| formula | symmetry | theory | formation energy [eV per atom] |
|---|---|---|---|
| Ag$_{6}$AlBa$_{2}$Dy | R$\bar{3}$m | ML-DFT (r2SCAN) | -0.2 |
| MnPt$_{3}$Tm$_{2}$ | R$\bar{3}$m | ML-DFT (r2SCAN) | -1.2 |